Surrogate-model predictions

| Compound | Symmetry | System | Method | Migration barrier [eV] |
|---|---|---|---|---|
| 4H-silicon carbide | - | Mg hopping between interstitial positions, charge state 0 | ML-hybrid DFT (HSE06) | 2.13 |
| GaP | F-43m | vanadium migration by the interstitial mechanism, zinc-blende, charge +1 | ML-estimated hybrid DFT (HSE06) | 1.1 |
| Y2O3 | Ia-3 | Ge migration by the interstitial mechanism, bixbyite, charge +2 | ML-hybrid DFT (HSE06) | 1.56 |
| WSe2 | P63/mmc | Be migration by the interstitial mechanism, bulk 2H, charge +2 | ML-estimated hybrid DFT (HSE06) | 0.84 |
| ordered zinc-blende InGaAs2 | - | Y hopping between interstitial positions, charge state +3 | estimated DFT (r2SCAN) | 1.3 |
| zinc-blende ZnSe | - | Ga hopping between interstitial positions, charge state -1 | ML-predicted DFT (r2SCAN) | 0.97 |
| fluorite-type calcium fluoride | - | v_Ca-mediated Ge_Ca diffusion, charge state 0 | ML-DFT (r2SCAN) | 1.98 |
| zinc-blende boron arsenide | - | v_B-mediated Ge_B diffusion, charge state 0 | ML-predicted DFT (r2SCAN) | 3.89 |
| ZrO2 | P21/c | Cr migration by the interstitial mechanism, monoclinic, charge +2 | ML-hybrid DFT (HSE06) | 2.55 |
| wurtzite beryllium oxide | - | Pt hopping between interstitial positions, charge state 0 | estimated hybrid DFT (HSE06) | 1.14 |
| ZnTe | F-43m | Cu migration by the interstitial mechanism, zinc-blende, charge 0 | surrogate hybrid DFT (HSE06) | 0.29 |
| TiO2 | P42/mnm | Co migration by the interstitial mechanism, rutile, charge +1 | surrogate hybrid DFT (HSE06) | 0.73 |
| rutile tin dioxide | - | Fe hopping between interstitial positions, charge state +4 | estimated DFT (r2SCAN) | 1.27 |
| diamond-cubic silicon | - | v_Si-mediated Cu_Si diffusion, charge state -1 | ML-DFT (r2SCAN) | 1.3 |
| C | Fd-3m | Fe migration by the vacancy mechanism, diamond-cubic, on C's site, paired with a vacancy of C, charge 0 | estimated hybrid DFT (HSE06) | 8.06 |
| hexagonal boron nitride | - | Se hopping between interstitial positions, charge state +2 | estimated DFT (r2SCAN) | 0.37 |
| polar orthorhombic hafnium oxide | - | v_Hf-mediated Cd_Hf diffusion, charge state -6 | ML-hybrid DFT (HSE06) | 2.42 |
| CdTe | F-43m | Zr migration by the interstitial mechanism, zinc-blende, charge +2 | ML-predicted hybrid DFT (HSE06) | 1.25 |
| ordered zinc-blende SiGe | - | La hopping between interstitial positions, charge state +1 | surrogate hybrid DFT (HSE06) | 1.69 |
| TiN | Fm-3m | F migration by the vacancy mechanism, rock-salt, on Ti's site, paired with a vacancy of Ti | estimated DFT (r2SCAN) | 3.2 |
| bcc niobium | - | v_Nb-mediated P_Nb diffusion | estimated DFT (r2SCAN) | 1.14 |
| corundum alumina | - | v_Al-mediated W_Al diffusion, charge state 0 | ML-estimated hybrid DFT (HSE06) | 2.93 |
| β-gallium oxide | - | B hopping between interstitial positions, charge state -1 | ML-estimated hybrid DFT (HSE06) | 1.64 |
| HfSiO4 | I41/amd | Sb migration by the interstitial mechanism, zircon-type, charge +1 | ML-DFT (r2SCAN) | 0.59 |